Estimated by a model fitted to DFT

Compound  Space group  Case  Theory  Migration barrier [eV]
HfO2  P21/c  As hopping via vacancies, monoclinic, on O's site, paired with a vacancy of O, charge +1  ML-estimated HSE06  2.8